Rough figures, taken from calculations and perturbed at random.

Our approximate HSE06 + SOC estimate of the hole barrier from the first layer into the second for In0.1875Al0.3125Ga0.5As/In0.125Al0.875As on GaAs(001) is 0.37 eV.
The approximate HSE06 + SOC hole barrier from the first layer into the second for Al0.5Ga0.5As/In0.125Al0.875As0.625P0.375 on GaAs(110) is 0.4 eV.
The predicted hole barrier from the first layer into the second for Si0.65625Ge0.21875Sn0.125/Ge on Si0.5Ge0.5(110), using approximate HSE06 + SOC, is about -0.27 eV.
According to approximate HSE06 + SOC, the hole barrier from the first layer into the second for the In0.25Ga0.75As0.375Sb0.625–InAs heterointerface (substrate: InAs(001)) equals 0.46 eV.
Checked the approximate HSE06 + SOC hole barrier from the first layer into the second for AlP0.6875Sb0.3125/Al0.5Ga0.5As on Al0.5Ga0.5As(001) and got 0.0 eV.
Our approximate dielectric-dependent hybrid + SOC estimate of the hole barrier from the first layer into the second for Ba0.5Sr0.5ZrO3/Ba0.5Pb0.5TiO3 on Ba0.5Ca0.5HfO3(001) is -1.08 eV.
Our approximate HSE06 + SOC estimate of the hole barrier from the first layer into the second for Al0.5Ga0.5As0.3125P0.6875/GaAs on GaAs(001) is about -0.2 eV.
